Estimates for ideal, clean interfaces

compound  theory  remark  work of separation per unit area [J m⁻²]
Pm-3m NbO(100) on Pm-3m SrTl(110)  ML-r2SCAN+rVV10  -  1.68
hexagonal Mg(0001) grown on tetragonal Sr2TiO4(110)  ML-r2SCAN+rVV10  this method failed a lab check: work of separation  0.82
Pm-3m Fe4N(100) on R-3 MgPdF6(11-20)  ML-r2SCAN+rVV10  this method failed a lab check: work of separation  4.02
tetragonal Nb4O5(100) grown on cubic ZrN(100)  ML-r2SCAN+rVV10  -  3.2